Approximate values from a learned model for possibly hypothetical materials (not first-principles results)

We ran ML-r²SCAN on a (010)-oriented surface of orthorhombic Y6Sc3Al6Cu intermetallic [Pnma] and found that its r²SCAN adsorption energy of H2O is -1.17 eV.
We ran ML-BEEF-vdW, on RPBE's structures on a (31-3)-oriented surface of monoclinic Mn5Ir7 intermetallic [Cm] and found that its BEEF-vdW sulfur adsorption energy E_ads is -2.14 eV.
We ran ML-RPBE on a (111)-oriented surface of monoclinic Ti5TaN6 (titanium tantalum nitride) [C2/m] and found that its ΔE_O (RPBE) is -1.32 eV.
When a (110)-oriented surface of cubic strontium monoxide [Fm-3m] is calculated with an ML model of the study of adsorption in HSE06 (starting from r²SCAN's structures), the hybrid-DFT (HSE06) adsorption energy for *F is 0.06 eV.